crystal, symmetry, functional, result
B2OF7, "Cm, #8", ML-r²SCAN+U+rVV10 shifted to the HSE06 gap, Abbe number 30.2
C13H8Br2INSe, "Cm, #8", ML-r²SCAN+rVV10 shifted to the HSE06 gap, onset of direct absorption at 1 per μm 2.99 eV
Rh8Ti5Zr3, "R-3m, #166", ML-r2SCAN, isochoric specific heat at 298 K 0.281 J/(g K)
"Lu2Sn2O7 (110) grown on Si (111), lattice match 2", -, ML-r²SCAN+rVV10, interface dipole -1.04 eV